Properties predicted by machine learning for possibly hypothetical materials (not simulated directly).

According to ML-r2SCAN+rVV10, non-crystalline hafnium zirconium lutetium silicon oxynitride (Zr/(Hf+Zr+Lu+Si) = 0.32, Lu/(Hf+Zr+Lu+Si) = 0.22, Si/(Hf+Zr+Lu+Si) = 0.07, N/(N+O) = 0.29) (remark: a learned potential made the glass) has a formation energy of -3.06 eV/atom.
According to ML-r2SCAN meta-GGA, the (010) surface of Ti5In4 (P-1) has a surface energy of 1.22 J/m2.